formula; space group; system; theory; result
BaTb2Se4; Pnma; -; ML-r2SCAN meta-GGA; effective mass of a hole (m*_h) 0.75 m₀
strontium dinitrate (Sr(NO3)2); Fdd2; -; ML-r²SCAN+rVV10; effective mass of a hole (m*_h) 14.2 m₀
LiLuO2; Cccm; -; ML-r2SCAN meta-GGA; effective mass of a hole (m*_h) 1.54 m₀
YHfNbO6; P21/c; -; ML-r2SCAN meta-GGA; effective mass of a hole (m*_h) 3.4 m₀
RaCd2P2; P-3m1; -; ML-r²SCAN+rVV10; effective mass of a hole (m*_h) 0.45 m₀
Bi2MgO4; C2/m; -; ML-r2SCAN meta-GGA; effective mass of a hole (m*_h) 1.73 m₀
K2NaYBr6; P2_1/c; -; ML-r²SCAN+rVV10; effective mass of a hole (m*_h) 7.7 m₀
AgHHgI4; P222; -; ML-r²SCAN+rVV10; effective mass of a hole (m*_h) 1.24 m₀
LuY15O24; C2; -; ML-r2SCAN meta-GGA; effective mass of a hole (m*_h) 5.8 m₀
AgMg2InS4; I-42m; -; ML-r2SCAN meta-GGA; effective mass of a hole (m*_h) 1.89 m₀
C20H11ClN2O2; P-1; -; ML-r²SCAN+rVV10; effective mass of a hole (m*_h) 7.2 m₀
CuSnAuF9; Pm; -; ML-r2SCAN meta-GGA; effective mass of a hole (m*_h) 10.4 m₀
NaNiP3O9; R3; -; ML-r²SCAN+U; effective mass of a hole (m*_h) 14.4 m₀
Tl2YNb5O15; P4/mbm; -; ML-r2SCAN meta-GGA; effective mass of a hole (m*_h) 2.19 m₀
Ba7Sm8Pa2Zn4O27; P-1; -; ML-r2SCAN meta-GGA; effective mass of a hole (m*_h) 7.4 m₀
Au2MgGeTe4; I-42m; carriers: holes; ML-HSE06 with spin-orbit coupling where it matters, averaged at 300 K, over all directions; direction-averaged hole mass from HSE06 0.38 m₀
LiSH·H2O; C2/m; -; ML-r²SCAN+rVV10; effective mass of a hole (m*_h) 3.4 m₀
Ba8Sr4Zr3O18; P2_1; -; ML-r2SCAN meta-GGA; effective mass of a hole (m*_h) 6.3 m₀
KLa2VO6; R-3; -; ML-r²SCAN+U; effective mass of a hole (m*_h) 3.00 m₀
C6H5Ag2BrO5S; P21/c; -; ML-r²SCAN+rVV10; effective mass of a hole (m*_h) 3.3 m₀
Ba2IrSbO6; C2; -; ML-r2SCAN meta-GGA; effective mass of a hole (m*_h) 3.18 m₀
K5H4Cl; Immm; -; ML-r²SCAN+rVV10; effective mass of a hole (m*_h) 2.87 m₀
Lu2Al2PbS7; P1; -; ML-r2SCAN meta-GGA; effective mass of a hole (m*_h) 1.84 m₀
C8H11NO2S; P-1; -; ML-r²SCAN+rVV10; effective mass of a hole (m*_h) 8.6 m₀